# Predictions of a model fitted to DFT (not simulated directly)

We ran ML-r²SCAN+rVV10 with HSE06 band edges on P4/mmm Sr2Nb5O9(001)/P4/nmm PbClF(001) (remark: this method failed a lab check) and found that its electron barrier is -0.15 eV.
When I4/mmm ZrH2(112) on Fm-3m SrS(100) is calculated with ML-r²SCAN+rVV10 with HSE06 band edges (remark: this method failed a lab check), the electron barrier is 0.39 eV.
We ran ML-r²SCAN+rVV10 with HSE06 band edges on Im-3m W(100)/R-3m GeSb2Te4(0001) (remark: this method failed a lab check) and found that its electron barrier is 0.04 eV.
When P6_3/mmc RhTe(10-10)/R-3m RbLaS2(10-14) is calculated with ML-r²SCAN+rVV10 with HSE06 band edges (remark: this method failed a lab check), the electron barrier is 2.12 eV.
When P-3m1 Co2AlSi2(11-20)/F-43m ZnS(110) is calculated with ML-r²SCAN+rVV10 with HSE06 band edges (remark: this method failed a lab check), the electron barrier is 1.23 eV.
We ran ML-r²SCAN+rVV10 with HSE06 band edges on P6/mmm SrAg5(0001) on P-43m Cu3TaSe4(100) (remark: this method failed a lab check) and found that its electron barrier is 0.59 eV.
We ran ML-r²SCAN+rVV10 with HSE06 band edges on Fm-3m Pd(100)/Fm-3m CaSe(100) (remark: this method failed a lab check) and found that its electron barrier is 1.14 eV.
We ran ML-r²SCAN+rVV10 with HSE06 band edges on Fm-3m Cu(111) on F-43m CdS(111)A (remark: this method failed a lab check) and found that its electron barrier is 0.46 eV.
We ran ML-r²SCAN+rVV10 with HSE06 band edges on P-62m Pd2Si(0001)/F-43m SiGe(110) (remark: this method failed a lab check) and found that its electron barrier is 0.89 eV.
When P6_3/mmc La(0001)/R-3m Bi2Se3(0001) is calculated with ML-r²SCAN+rVV10 with HSE06 band edges (remark: this method failed a lab check), the electron barrier is -0.61 eV.
When I4/mmm In(101) on C2/c BiVO4(010) is calculated with ML-r²SCAN+rVV10 with HSE06 band edges (remark: this method failed a lab check), the electron barrier is 0.23 eV.
When Fd-3m TiW(110) [bcc (110)] on Cmc21 Zn2PN3(100) is calculated with ML-r²SCAN+rVV10 with HSE06 band edges (remark: this method failed a lab check), the electron barrier is 1.63 eV.
We ran ML-r²SCAN+rVV10 with HSE06 band edges on I4_1md TaAs(103)/I-42d ZnGeAs2(110) (remark: this method failed a lab check) and found that its electron barrier is 0.58 eV.
We ran ML-r²SCAN+rVV10 with HSE06 band edges on P-3m1 Sb2Te(0001)/Amm2 La4O4Se3(010) (remark: this method failed a lab check) and found that its electron barrier is 1.38 eV.
We ran ML-r²SCAN+rVV10 with HSE06 band edges on I4/mcm Ta2Si(101)/Pnnm Bi2O2S(110), lattice match 3 (remark: this method failed a lab check) and found that its electron barrier is -0.46 eV.
When Im-3m Fe(100)/F-43m InP(100) is calculated with ML-r²SCAN+rVV10 with HSE06 band edges (remark: this method failed a lab check), the electron barrier is 0.58 eV.